| compound | symmetry | functional | result |
|---|---|---|---|
| Ti$_{6}$C$_{2}$N | P$\bar{3}$1m, No. 162 | ML-DFT-r2SCAN | unscreened Drude plasma frequency ħω_p 3.1 eV |
| V5Cu4Pd | P4/mmm | ML-DFT-r2SCAN | ρ·λ 11 ×10⁻¹⁶ Ω m² |
| ReSnF$_{6}$ | Fm$\bar{3}$m, No. 225 | ML-r²SCAN + spin-orbit coupling | valence-band spin splitting 0.0 meV |
| Hf2Ga12Pd12Au7 | Cmmm | ML-DFT-r2SCAN | interband imaginary permittivity ε″ at 0.5 eV 90 |